Surrogate-model predictions

## I41/amd WB(001) on Cmcm TaB(111)
ML-predicted r²SCAN+rVV10 results
ideal work of separation: 4.9 J/m2

## hexagonal NiAs(10-11) deposited on hexagonal WC(10-11)
ML-predicted r²SCAN+rVV10 results
ideal work of separation: 3.5 J/m2

## tetragonal MnGa(001) deposited on hexagonal YCu5(10-10)
ML-predicted r²SCAN+rVV10 results
ideal work of separation: 3.1 J/m2

## P4/nmm BaHBr(001) on Pmn21 Te2SO7(010)
ML-predicted r²SCAN+rVV10 results
ideal work of separation: 0.2 J/m2

## hexagonal YSF(10-10) deposited on cubic perovskite KMgH3(110)
ML-predicted r²SCAN+rVV10 results
ideal work of separation: 0.6 J/m2

## hexagonal C(0001) deposited on tetragonal AuI(001)
ML-predicted r²SCAN+rVV10 results
remark: this method failed a lab check: work of separation
ideal work of separation: 0.3 J/m2

## Cu(001) in contact with Si-terminated Mo5Si3(110)
ML-predicted r²SCAN+rVV10 results
remark: this method has passed no lab check, and failed one on pairs that react
ideal work of separation: 3.2 J/m2

## Im-3m K(100) on P63/mmc Pt2Si3(10-10)
ML-predicted r²SCAN+rVV10 results
ideal work of separation: 1.2 J/m2

## trigonal Sc2C(0001) deposited on tetragonal SnO2(101)
ML-predicted r²SCAN+rVV10 results
remark: this method failed a lab check: work of separation
ideal work of separation: 5.3 J/m2

## orthorhombic IrGe(001) deposited on palmierite-type Ba3P2O8(01-15)
ML-predicted r²SCAN+rVV10 results
remark: this method failed a lab check: work of separation
ideal work of separation: 0.8 J/m2

## orthorhombic Nb2C(100) deposited on cubic TaC(100)
ML-predicted r²SCAN+rVV10 results
ideal work of separation: 3.3 J/m2

## cubic CuI(100) deposited on tetragonal BaO2(001)
ML-predicted r²SCAN+rVV10 results
ideal work of separation: 0.4 J/m2

## tetragonal BaTiO3(210) deposited on cubic Ge(110)
ML-predicted r²SCAN+rVV10 results
ideal work of separation: 0.9 J/m2

## D8m W5Si3(101) deposited on hexagonal Be(10-11)
ML-predicted r²SCAN+rVV10 results
ideal work of separation: 3.4 J/m2

## γ-Ni(100) deposited on orthorhombic PbCl2(001)
ML-predicted r²SCAN+rVV10 results
remark: this method failed a lab check: work of separation
ideal work of separation: 1.1 J/m2

## cubic Ir(100) deposited on orthorhombic ZrTe5(010)
ML-predicted r²SCAN+rVV10 results
ideal work of separation: 2 J/m2

## Fm-3m Pb(100) on C2/c SrAl4O7(110)
ML-predicted r²SCAN+rVV10 results
remark: this method failed a lab check: work of separation
ideal work of separation: 0.8 J/m2

## tetragonal Hf2Si(001) deposited on monoclinic ZrO2(11-1)
ML-predicted r²SCAN+rVV10 results
remark: this method failed a lab check: work of separation
ideal work of separation: 2.6 J/m2

## tetragonal NbRu(101) deposited on cubic SnTe(111)
ML-predicted r²SCAN+rVV10 results
remark: this method failed a lab check: work of separation
ideal work of separation: 2.1 J/m2

## Cmcm TiSi2(001) on P212121 Ag2SiO3(001)
ML-predicted r²SCAN+rVV10 results
remark: this method failed a lab check: work of separation
ideal work of separation: 2.3 J/m2

## Fm-3m PbS(111) on R-3m RbLaS2(0001)
ML-predicted r²SCAN+rVV10 results
ideal work of separation: 0.9 J/m2

## Pnma Rb2ZnCl4(001) on P212121 BaGeO3(001)
ML-predicted r²SCAN+rVV10 results
ideal work of separation: 0.4 J/m2

## hexagonal SrPd5(0001) deposited on trigonal Co2AlSi2(11-20)
ML-predicted r²SCAN+rVV10 results
ideal work of separation: 3.7 J/m2

## cubic TaN(100) deposited on NaCl-type TbAs(100)
ML-predicted r²SCAN+rVV10 results
ideal work of separation: 1.4 J/m2